Estimates, from a fitted model

The ML-estimated elastic modulus of Ti₀.₄₂W₀.₅₈C is 451 GPa at ambient temperature.
Tb₃Co₈Sn₄'s ML-estimated Young's modulus is 105 GPa.